Machine-learning estimates, not calculations

According to ML-predicted r2SCAN+rVV10, the rhombohedral Pt<sub>3</sub>Te<sub>4</sub>(0001)/rhombohedral Ti<sub>2</sub>O<sub>3</sub>(0001) interface has a work per unit area to separate the interface into two free surfaces of 1.4 J/m^2.
According to ML-predicted r2SCAN+rVV10, the trigonal Ti<sub>3</sub>O(0001)/cubic Rh<sub>2</sub>P(111) interface has a work per unit area to separate the interface into two free surfaces of 4.5 J/m^2.
According to ML-predicted r2SCAN+rVV10, Fm-3m ThGe(100) on Fd-3m HfW2(100) has a work per unit area to separate the interface into two free surfaces of 3.2 J/m^2.
At the ML-predicted r2SCAN+rVV10 level, the orthorhombic Si<sub>2</sub>N<sub>2</sub>O(010)/GaSe(0001) [P6<sub>3</sub>/mmc] interface shows a work per unit area to separate the interface into two free surfaces of 0.3 J/m^2.
According to ML-predicted r2SCAN+rVV10, the cubic ScS(100)/orthorhombic PtGe(011) interface has a work per unit area to separate the interface into two free surfaces of 1.4 J/m^2.
According to ML-predicted r2SCAN+rVV10, Y(0001) on NiSi(111) (MnP structure) (remark: this method has passed no lab check, and failed one on pairs that react) has a reversible work per unit area to separate the interface into two free surfaces of 3.4 J/m^2.
At the ML-predicted r2SCAN+rVV10 level, the cubic Ir(111)/rhombohedral CuInO<sub>2</sub>(11-20) interface (remark: this method failed a lab check: work of separation) shows a work per unit area to separate the interface into two free surfaces of 1.8 J/m^2.
At the ML-predicted r2SCAN+rVV10 level, Bi(0001) deposited on AlF<sub>3</sub>(10−10) (remark: this method failed a lab check: a work of adhesion's change between two substrates) shows a reversible work per unit area to separate the interface into two free surfaces of 0.2 J/m^2.
According to ML-predicted r2SCAN+rVV10, the hexagonal Ru(0001)/cubic LaNi<sub>2</sub>(111) interface has a work per unit area to separate the interface into two free surfaces of 3.4 J/m^2.
According to ML-predicted r2SCAN+rVV10, the monoclinic Cu<sub>6</sub>Sn<sub>5</sub>(100)/rhombohedral GaF<sub>3</sub>(10-14) interface (remark: this method failed a lab check: work of separation) has a work per unit area to separate the interface into two free surfaces of 0.6 J/m^2.
According to ML-predicted r2SCAN+rVV10, Fm-3m Fe3Si(111) on Pm-3m TmTl(111) has a work per unit area to separate the interface into two free surfaces of 2.8 J/m^2.
According to ML-predicted r2SCAN+rVV10, the hexagonal Ta<sub>2</sub>GaC(0001)/orthorhombic Y<sub>3</sub>Ge<sub>4</sub>(001) interface has a work per unit area to separate the interface into two free surfaces of 3.6 J/m^2.
At the ML-predicted r2SCAN+rVV10 level, the cubic NiAl(110)/monoclinic TiO(20-1) interface shows a work per unit area to separate the interface into two free surfaces of 2.4 J/m^2.
At the ML-predicted r2SCAN+rVV10 level, the hexagonal LaCu<sub>2</sub>(10-10)/hexagonal NiAs(10-10) interface shows a work per unit area to separate the interface into two free surfaces of 2.7 J/m^2.
At the ML-predicted r2SCAN+rVV10 level, Ca(001) deposited on NbSi<sub>2</sub>(0001) (remark: this method has passed no lab check, and failed one on pairs that react) shows a reversible work per unit area to separate the interface into two free surfaces of 1.9 J/m^2.
According to ML-predicted r2SCAN+rVV10, the hexagonal CaAgAs(0001)/rhombohedral CrGeTe<sub>3</sub>(0001) interface has a work per unit area to separate the interface into two free surfaces of 0.6 J/m^2.
At the ML-predicted r2SCAN+rVV10 level, the cubic PtAl(100)/SiC(100) [F-43m] interface (remark: this method failed a lab check: work of separation) shows a work per unit area to separate the interface into two free surfaces of 3.8 J/m^2.
At the ML-predicted r2SCAN+rVV10 level, Ga(010) on SnO(001) (litharge structure) (remark: this method failed a lab check: a work of adhesion's change between two substrates) shows a reversible work per unit area to separate the interface into two free surfaces of 0.4 J/m^2.
At the ML-predicted r2SCAN+rVV10 level, Rh(111) on Ta2O5(111) (B-type pentoxide structure) (remark: this method failed a lab check: a work of adhesion's change between two substrates) shows a reversible work per unit area to separate the interface into two free surfaces of 1.3 J/m^2.
At the ML-predicted r2SCAN+rVV10 level, the hexagonal PrBr<sub>3</sub>(11-20)/tetragonal Cs<sub>2</sub>HgO<sub>2</sub>(001) interface shows a work per unit area to separate the interface into two free surfaces of 0.2 J/m^2.
According to ML-predicted r2SCAN+rVV10, the cubic Bi<sub>2</sub>Ir<sub>2</sub>O<sub>7</sub>(111)/trigonal SnS<sub>2</sub>(0001) interface (remark: this method failed a lab check: work of separation) has a work per unit area to separate the interface into two free surfaces of 1 J/m^2.
According to ML-predicted r2SCAN+rVV10, Tl(0001) deposited on Si-terminated CoSi(111) (remark: this method has passed no lab check, and failed one on pairs that react) has a reversible work per unit area to separate the interface into two free surfaces of 1.7 J/m^2.
At the ML-predicted r2SCAN+rVV10 level, the tetragonal Pt<sub>2</sub>Si(100)/rhombohedral Bi(0001) interface shows a work per unit area to separate the interface into two free surfaces of 1.2 J/m^2.
According to ML-predicted r2SCAN+rVV10, Immm V3B4(110) on I4/mcm Co2B(211) has a work per unit area to separate the interface into two free surfaces of 4.3 J/m^2.
According to ML-predicted r2SCAN+rVV10, the cubic Rb<sub>2</sub>O(100)/cubic RuGe(100) interface has a work per unit area to separate the interface into two free surfaces of 0.6 J/m^2.
According to ML-predicted r2SCAN+rVV10, the cubic ScPt<sub>3</sub>(100)/monoclinic Co<sub>2</sub>Al<sub>9</sub>(001) interface has a work per unit area to separate the interface into two free surfaces of 4.9 J/m^2.
According to ML-predicted r2SCAN+rVV10, the cubic MgAg(100)/cubic Cu(111) interface has a work per unit area to separate the interface into two free surfaces of 2.3 J/m^2.
According to ML-predicted r2SCAN+rVV10, Zr(0001) deposited on Al-terminated LiAlO<sub>2</sub>(101) (remark: this method failed a lab check: a work of adhesion's change between two substrates) has a reversible work per unit area to separate the interface into two free surfaces of 2.4 J/m^2.
According to ML-predicted r2SCAN+rVV10, the cubic Pb(100)/cubic LaMg<sub>3</sub>(100) interface has a work per unit area to separate the interface into two free surfaces of 1.6 J/m^2.
According to ML-predicted r2SCAN+rVV10, the cubic Co<sub>2</sub>FeAl(111)/orthorhombic AlGaN<sub>2</sub>(010) [wurtzite (10-10)] interface (remark: this method failed a lab check: work of separation) has a work per unit area to separate the interface into two free surfaces of 2.3 J/m^2.
According to ML-predicted r2SCAN+rVV10, the tetragonal CoSn<sub>2</sub>(110)/hexagonal BeO(0001)B interface (remark: this method failed a lab check: work of separation) has a work per unit area to separate the interface into two free surfaces of 1.3 J/m^2.
According to ML-predicted r2SCAN+rVV10, Fddd TiSi2(010) on I4/mmm In(110) has a work per unit area to separate the interface into two free surfaces of 1.6 J/m^2.